CoReRuO6 (space group P-31c, No. 163) by ML-r2SCAN+U -> bulk modulus K 159 GPa
largely disordered AlY electrode on HfO2, with 2 interfacial O atoms per nm² by ML-r2SCAN (remark: a learned potential made the glass; this method failed a lab check) -> metal gate effective work function 3.37 eV